ML estimates for known or invented materials (not calculations)

- BiRuO4 (space group C2/c, No. 15), at T = 300 K: ML-DFT-r2SCAN isotopically pure lattice thermal conductivity 5.2 W/(m K)
- β-Al1.25Ga0.75O3/β-Sc2O3 on β-Al0.75In0.25GaO3(001): an ML model of a dielectric-dependent hybrid + SOC (remark: this method failed a lab check) hole barrier from the first layer into the second -0.22 eV
- NbBO4 (space group Pmn21), temperature: 300: ML-DFT-r2SCAN mean lattice thermal conductivity with one isotope of each element at 300 K by the Boltzmann equation in r2SCAN 21.3 W/(m K)
- film of Fe(110) on ZrO2-terminated BaZrO3(001): ML-r²SCAN+rVV10 with HSE06 band edges electron barrier 1.34 eV
- a-In26Si11.7O62.3: ML-r²SCAN+rVV10 (remark: a learned potential made the glass) Young's modulus 93 GPa
- Ca3Ti on amorphous Al2O3: ML-DFT-r2SCAN (remark: a learned potential made the glass) unrelaxed work of separation 3.02 J/m²
- CdC7O8 (space group Cm), neutral Cd vacancy, Cd-rich: ML-DFT-r2SCAN formation energy 4.19 eV
- TlBrCl (space group C2/m): ML-r²SCAN+rVV10 hole mass 1.45 m_e
- NaF(100)/Lu2Ti2O7(100) heterostructure: ML-r²SCAN+rVV10 with HSE06 band edges valence offset (film less substrate) -2.73 eV
- Sb10F10Cl2N2 (space group C2/c): ML-r²SCAN+rVV10 estimated band gap 1.58 eV
- Mo2Te3As3Se4 (space group P-6, No. 174), temperature: 300: ML-r²SCAN+D4 mean lattice thermal conductivity with one isotope of each element at 300 K by the Boltzmann equation in r2SCAN 7.9 W/(m K)
- a-Si17.9Al15.7Sc2.9O63.6: ML-DFT-r2SCAN (remark: a learned potential made the glass) formation energy -3.05 eV/atom